Estimated by a model fitted to DFT

With ML-estimated HSE06, we obtain for the N_O-V_Hf associate in ferroelectric orthorhombic HfO2 (remark: shallow levels aren't counted) an acceptor ionization energy (0/-) of 2.5 eV.
Calculations on the C_i-Li_i associate in 4H-SiC with surrogate HSE06 (remark: shallow levels aren't counted) yield a (+/0) charge transition level above the VBM of 1.64 eV.